Surrogate-model predictions

Migration of interstitial N in SiC (F-43m) (3C, charge +3) was studied in ML-r2SCAN, where its hopping barrier for long-range diffusion equals 2.47 eV.
Within estimated r2SCAN, the +1 state of As substituting Zn and migrating via a Zn vacancy in zinc-blende ZnTe is found to have a rate-limiting migration barrier of 1.97 eV.
Within ML-r2SCAN, Re atom at an interstitial site carrying total charge 0 in Si (Fd-3m) (diamond-cubic) is found to have a migration energy of 1.68 eV.
Mg on Zr moving with a neighbouring V_Zr in charge state -6 in tetragonal ZrO2 was studied in ML-r2SCAN, where its kinetic barrier to long-range diffusion equals 2.44 eV.
The 0 state of Zn atom at an interstitial site in ZrSiO4 (I41/amd) (zircon-type) was studied in ML-estimated r2SCAN, where its migration barrier equals 0.33 eV.